Within ML-r²SCAN+rVV10 with HSE06 band edges, P4bm Ba2TiSi2O8(100) on P42/mnm GeO2(100) is found to have a valence band offset of Ba₂TiSi₂O₈ with respect to GeO₂ of -0.6 eV. tetragonal Ba₃In₂O₆ (001) deposited on orthorhombic CsPbBr₃ (010) was studied in ML-r²SCAN+rVV10 with HSE06 band edges, where its valence band offset of Ba₃In₂O₆ with respect to CsPbBr₃ equals -1.4 eV. Within ML-r²SCAN+rVV10 with HSE06 band edges, cubic antiperovskite Ca₃PN (110) deposited on trigonal SiO₂ (10-10) is found to have a valence band offset of Ca₃PN with respect to SiO₂ of 4.6 eV. C2/m Ga2O3(100) on Pm-3m K3OI(100) was studied in ML-r²SCAN+rVV10 with HSE06 band edges, where its valence band offset of Ga₂O₃ with respect to K₃OI equals -2.1 eV. Within ML-r²SCAN+rVV10 with HSE06 band edges, orthorhombic Ca₂SnO₄ (101) deposited on layered LiNbO₂ (0001) is found to have a valence band offset of Ca₂SnO₄ with respect to LiNbO₂ of -3.5 eV. Within ML-r²SCAN+rVV10 with HSE06 band edges, Pnma La2TiO5(001) on Fm-3m PoO2(110) is found to have a valence band offset of La₂TiO₅ with respect to PoO₂ of -0.7 eV. Within ML-r²SCAN+rVV10 with HSE06 band edges, tetragonal MgF₂ (101) deposited on cubic SrS (100) is found to have a valence band offset of MgF₂ with respect to SrS of -4.7 eV. monoclinic BaBiO₃ (111) deposited on tetragonal ZnSnP₂ (110) was studied in ML-r²SCAN+rVV10 with HSE06 band edges, where its valence band offset of BaBiO₃ with respect to ZnSnP₂ equals -0.2 eV. Within ML-r²SCAN+rVV10 with HSE06 band edges, TiO₂ (112) (I4₁/amd) deposited on SiO₂ (101) (P4₁2₁2), coincidence cell 2 is found to have a valence band offset of TiO₂ with respect to SiO₂ of 0.6 eV. Within ML-r²SCAN+rVV10 with HSE06 band edges, cubic InSb (111)A deposited on anosovite-type Ta₃N₅ (001) is found to have a valence band offset of InSb with respect to Ta₃N₅ of 1.7 eV. Within ML-r²SCAN+rVV10 with HSE06 band edges, orthorhombic Si₂N₂O (110) deposited on orthorhombic TlAgTe (100) is found to have a valence band offset of Si₂N₂O with respect to TlAgTe of -2.1 eV. Within ML-r²SCAN+rVV10 with HSE06 band edges, P-3m1 SrMg2Sb2(0001) on Pnma LaGaO3(110) is found to have a valence band offset of SrMg₂Sb₂ with respect to LaGaO₃ of 3.8 eV. cubic SrO (100) deposited on cubic GaN (100) was studied in ML-r²SCAN+rVV10 with HSE06 band edges, where its valence band offset of SrO with respect to GaN equals -1.5 eV. Within ML-r²SCAN+rVV10 with HSE06 band edges, cubic BaF₂ (110) deposited on orthorhombic LaGaO₃ (001) is found to have a valence band offset of BaF₂ with respect to LaGaO₃ of -2.9 eV. cubic IrP₃ (100) deposited on rhombohedral NaRhO₂ (10-14) was studied in ML-r²SCAN+rVV10 with HSE06 band edges, where its valence band offset of IrP₃ with respect to NaRhO₂ equals 1.6 eV. Within ML-r²SCAN+rVV10 with HSE06 band edges, tetragonal CdZnTe₂ (112) [zincblende (110)] deposited on tetragonal InGaSb₂ (100) [zincblende (110)] is found to have a valence band offset of CdZnTe₂ with respect to InGaSb₂ of -0.8 eV.